Estimated by a model fitted to DFT

formula; space group; system; method; result
Ga2O3; -; Nb_Ga–V_Ga pair in charge state -1, β-phase; estimated HSE06; rate-limiting migration barrier 2.73 eV
hafnon, HfSiO4; -; Sc atom at an interstitial site in the +3 charge state; estimated r2SCAN; rate-limiting migration barrier 0.68 eV
wurtzite AlN; -; Mo interstitial with charge +3; surrogate HSE06; hopping barrier for long-range diffusion 2.27 eV
YOF; -; interstitial Zr atom, q = +4, rhombohedral; ML-estimated HSE06; kinetic barrier to long-range diffusion 2.13 eV
polar orthorhombic HfO2; -; Fe on interstitial sites [+3]; ML-predicted r2SCAN; migration enthalpy 2.89 eV
Si; -; Ag_Si with a neighbouring V_Si, q = -1, diamond-cubic; ML-estimated HSE06; kinetic barrier to long-range diffusion 1.81 eV
diamond; -; interstitial O atoms in the 0 charge state; ML-predicted r2SCAN; migration barrier 3.29 eV
GeO2; P3121; C migration by the interstitial mechanism, α-quartz, charge +4; estimated r2SCAN; migration barrier 1.2 eV